Machine-learning estimates, not calculations

Within estimated DFT-HSE06, Nb on Si's site next to P on O's site in alpha-quartz SiO2 (P3221) is found to have an E_b for neutral pair from neutral constituents (isolated defects minus complex) of 2.96 eV. Nitrogen replacing oxygen complexed with an oxygen interstitial (N_O–Oᵢ) in β-gallia (C2/m) was studied in ML-DFT-HSE06 (remark: shallow levels aren't counted), where its (3+/2+) charge transition level above the VBM equals 1.23 eV.